Machine-learning estimates, not calculations

zircon (ZrSiO4), Fe_{i}–Mg_{Zr} by ML-estimated HSE06 -> Eb (neutral defects, energy released on pairing) 7.2 eV
cubic Sc2O3 (space group Ia-3), Sn on Sc's site next to interstitial Cu by ML-estimated HSE06 -> Eb (Fermi level in the middle of the gap, energy released on pairing) -0.14 eV
quartz (SiO2) (space group #154), Re_{Si}–Br_{O} by ML-predicted HSE06 -> Eb (Br_{O} (q = +1) + Re_{Si} (q = 0) -> (Br_{O}-Re_{Si}) (q = +1), energy released on pairing) 1.18 eV
4H-SiC, N_{C}–La_{Si} by surrogate HSE06 -> Eb (Fermi level in the middle of the gap, energy released on pairing) 1.62 eV
zinc-blende ZnS (space group F-43m), Mg on Zn's site next to N on S's site by ML-HSE06 -> Eb (Mg_{Zn} (q = 0) + N_{S} (q = -1) -> (Mg_{Zn}-N_{S}) (q = -1), energy released on pairing) 0.34 eV
h-BN (space group #194), V_{N}–N_{B} by surrogate HSE06 -> Eb (N_{B} (q = 0) + V_{N} (q = -1) -> (N_{B}-V_{N}) (q = -1), energy released on pairing) 3.28 eV
beta-Si3N4 (space group P63/m), Sc on Si's site next to Sn on Si's site by estimated HSE06 -> Eb (neutral defects, energy released on pairing) 0.05 eV
β-Ga2O3 (space group C2/m), Ta on Ga's site next to interstitial Mn by ML-HSE06 -> Eb (Ta_{Ga} (q = +1) + Mn_{i} (q = 0) -> (Ta_{Ga}-Mn_{i}) (q = +1), energy released on pairing) 0.36 eV
tetragonal HfSiO4 (space group #141), Fe_{Si}–F_{O} by ML-HSE06 -> Eb (F_{O} (q = +1) + Fe_{Si} (q = -1) -> (F_{O}-Fe_{Si}) (q = 0), energy released on pairing) 1.04 eV
HfZrO4 (space group Pc), Ca on Zr's site next to Sr on Hf's site, an ordered alloy by ML-HSE06 -> Eb (Ca_{Zr} (q = 0) + Sr_{Hf} (q = 0) -> (Ca_{Zr}-Sr_{Hf}) (q = 0), energy released on pairing) 0.87 eV
alpha-Al2O3 (space group #167), F_{i}–Cr_{i} by ML-HSE06 -> Eb (neutral defects, energy released on pairing) 4.34 eV
InP, Ti_{In}–As_{In} by ML-predicted HSE06 -> Eb (Fermi level at the conduction band minimum, energy released on pairing) 0.19 eV